Neural-network predictions for known or invented materials.

Calculations on TlBiS2(10-14) (R-3m) deposited on InF3(01-12) (R-3c) with ML-r2SCAN+rVV10 (remark: this method failed a lab check) yield an interface separation energy of 0.61 J m⁻².

Calculations on CaZrO3(100) (Pnma) deposited on AlGaAs2(100) (P-4m2) [zincblende (110)], fit 3 with ML-r2SCAN+rVV10 (remark: this method failed a lab check) yield an interface separation energy of 1.78 J m⁻².

With ML-r2SCAN+rVV10, we obtain for MgCu2(111) (Fd-3m) deposited on Hf2S(0001) (P63/mmc) (remark: this method failed a lab check) an interface separation energy of 3.79 J m⁻².

With ML-r2SCAN+rVV10, we obtain for I41/a BaAu2O4(110) on Fm-3m RbI(110) (remark: this method failed a lab check) an interface separation energy of 0.80 J m⁻².

With ML-r2SCAN+rVV10, we obtain for VN(100) (Fm-3m) deposited on BN(110) (F-43m) (remark: this method failed a lab check) an interface separation energy of 0.92 J m⁻².

With ML-r2SCAN+rVV10, we obtain for NdTe(100) (Fm-3m) deposited on Fe3Al2Si3(001) (P-1) (remark: this method failed a lab check) an interface separation energy of 2.00 J m⁻².

Calculations on BeTe(100) (F-43m) deposited on PtO2(100) (Pnnm), fit 2 with ML-r2SCAN+rVV10 (remark: this method failed a lab check) yield an interface separation energy of 3.05 J m⁻².

Calculations on Ni3Sn4(100) (C2/m) deposited on Ca2SnO4(010) (Pbam) with ML-r2SCAN+rVV10 (remark: this method failed a lab check) yield an interface separation energy of 1.91 J m⁻².

Calculations on AgInSe2(103) (I-42d) deposited on NaMgAs(001) (P4/nmm) with ML-r2SCAN+rVV10 (remark: this method failed a lab check) yield an interface separation energy of 0.58 J m⁻².

With ML-r2SCAN+rVV10, we obtain for BaTiO3(100) (P4mm) deposited on Dy2O3(110) (Ia-3) (remark: this method failed a lab check) an interface separation energy of 2.11 J m⁻².

Calculations on MgF2(110) (P42/mnm) deposited on SrTiO3(110) (Pm-3m) with ML-r2SCAN+rVV10 (remark: this method failed a lab check) yield an interface separation energy of 1.21 J m⁻².

With ML-r2SCAN+rVV10, we obtain for ScAl3C3(0001) (P63/mmc) deposited on Ge(111) (Fd-3m) (remark: this method failed a lab check) an interface separation energy of 1.94 J m⁻².

Calculations on Co(110) (Fm-3m) deposited on CdCl2(0001) (R-3m) with ML-r2SCAN+rVV10 (remark: this method failed a lab check) yield an interface separation energy of 0.51 J m⁻².

With ML-r2SCAN+rVV10, we obtain for ZrS2(0001) (P-3m1) deposited on Bi12GeO20(110) (I23) (remark: this method failed a lab check) an interface separation energy of 0.29 J m⁻².

With ML-r2SCAN+rVV10, we obtain for CdCN2(01-12) (R-3m) deposited on Ti8C5(01-15) (R-3m) (remark: this method failed a lab check) an interface separation energy of 2.63 J m⁻².

With ML-r2SCAN+rVV10, we obtain for Fm-3m Cs2TeBr6(111) on Pnma PtSi(011) (remark: this method failed a lab check) an interface separation energy of 0.63 J m⁻².

With ML-r2SCAN+rVV10, we obtain for CaZnF4(001) (I41/a) deposited on Ge(100) (Fd-3m) (remark: this method failed a lab check) an interface separation energy of 0.59 J m⁻².

With ML-r2SCAN+rVV10, we obtain for WSi2(001) (I4/mmm) deposited on Bi2GeO5(100) (Cmc21) (remark: this method failed a lab check) an interface separation energy of 2.58 J m⁻².

With ML-r2SCAN+rVV10, we obtain for Ge4As2Te7(0001) (R-3m) deposited on ScPdSb(100) (F-43m) (remark: this method failed a lab check) an interface separation energy of 0.86 J m⁻².

Calculations on Xe(111) (Fm-3m) deposited on Ge(100) (Fd-3m) with ML-r2SCAN+rVV10 (remark: this method failed a lab check) yield an interface separation energy of 0.18 J m⁻².

Calculations on TaO2(110) (P42/mnm) deposited on LaCuOSe(102) (P4/nmm) with ML-r2SCAN+rVV10 (remark: this method failed a lab check) yield an interface separation energy of 1.22 J m⁻².

With ML-r2SCAN+rVV10, we obtain for MgTiO3(10-14) (R-3) deposited on Bi2Se3O10(110) (C2/c) (remark: this method failed a lab check) an interface separation energy of 0.72 J m⁻².

Calculations on ScSi(010) (Cmcm) deposited on NaHF2(01-12) (R-3m) with ML-r2SCAN+rVV10 (remark: this method failed a lab check) yield an interface separation energy of 0.58 J m⁻².

Calculations on CrB(010) (Cmcm) deposited on KDyS2(10-14) (R-3m) with ML-r2SCAN+rVV10 (remark: this method failed a lab check) yield an interface separation energy of 1.52 J m⁻².